La3CdAlS7 in P63 by ML-r2SCAN and HSE06 -> largest longitudinal g 198 mV m/N
Ga<sub>2</sub>BaO<sub>4</sub> in Pna2<sub>1</sub> by ML-r2SCAN -> largest longitudinal g 80 mV m/N
TbScSr<sub>2</sub>Se<sub>5</sub> in Cmc2<sub>1</sub> by ML-r2SCAN+rVV10 and r2SCAN -> largest longitudinal g 58 mV m/N
CuZn2AlSe4 in I-42m by ML-r2SCAN -> largest longitudinal g 5 mV m/N